formula	symmetry	theory	result
C$_4$H$_4$O$_2$	P2$_1$	ML-r²SCAN+rVV10	phonon free energy at 1000 K 40 meV atom⁻¹
Ir$_3$RuCu	P2$_1$/m	ML-DFT-r2SCAN	−Re(ε)/Im(ε) at a wavelength of 633 nm 0.5